A fitted model's guesses for known or invented materials:

formula & symmetry & system & method & tunnelling percent of conductivity \\
\hline
CdZn$_{3}$S$_{4}$ & P-43m & for T = 300 K & ML-r²SCAN & 1.1 \\
HLaO2 & P21/c & at 300 K & ML-r²SCAN & 15.7 \\